Surrogate-model predictions

Formula; Method; Remark; Result
tetragonal Pt3Ge(101) deposited on β-Ta2N(10-10); ML-estimated r2SCAN+rVV10; -; work per unit area to separate the interface into two free surfaces 4.03 J m⁻²
bcc Ta(111) deposited on hexagonal Ti(10-11); ML-estimated r2SCAN+rVV10; -; work per unit area to separate the interface into two free surfaces 4.71 J m⁻²
hexagonal WS2(0001) deposited on trigonal SrMg2N2(0001); ML-estimated r2SCAN+rVV10; -; work per unit area to separate the interface into two free surfaces 0.56 J m⁻²
orthorhombic YGe(001) deposited on cubic ZnSe(110); ML-estimated r2SCAN+rVV10; this method failed a lab check: work of separation; work per unit area to separate the interface into two free surfaces 0.93 J m⁻²
cubic V3Ge(110) deposited on β-Ag2MoO4(110); ML-estimated r2SCAN+rVV10; this method failed a lab check: work of separation; work per unit area to separate the interface into two free surfaces 3.63 J m⁻²
Ti-terminated Ti2AlN(0001) covered by NiAl(110); ML-estimated r2SCAN+rVV10; this method has passed no lab check, and failed one on pairs that react; reversible work per unit area to separate the interface into two free surfaces 4.55 J m⁻²
C2/m Sr2Ru3O10(100) on I41/amd ScPO4(100); ML-estimated r2SCAN+rVV10; this method failed a lab check: work of separation; work per unit area to separate the interface into two free surfaces 0.76 J m⁻²
AlF3(10−10) covered by Y(0001); ML-estimated r2SCAN+rVV10; this method failed a lab check: a work of adhesion's change between two substrates; reversible work per unit area to separate the interface into two free surfaces 1.83 J m⁻²
fcc Cu(110) deposited on monoclinic In2Ge2O7(110); ML-estimated r2SCAN+rVV10; this method failed a lab check: work of separation; work per unit area to separate the interface into two free surfaces 1.58 J m⁻²
cubic HfC(100) deposited on hexagonal Tm(0001); ML-estimated r2SCAN+rVV10; -; work per unit area to separate the interface into two free surfaces 2.72 J m⁻²
N-terminated Ti3AlN(111) covered by Ca(111); ML-estimated r2SCAN+rVV10; this method has passed no lab check, and failed one on pairs that react; reversible work per unit area to separate the interface into two free surfaces 2.2 J m⁻²
orthorhombic RuB2(110) deposited on orthorhombic PtSi(101); ML-estimated r2SCAN+rVV10; -; work per unit area to separate the interface into two free surfaces 2.92 J m⁻²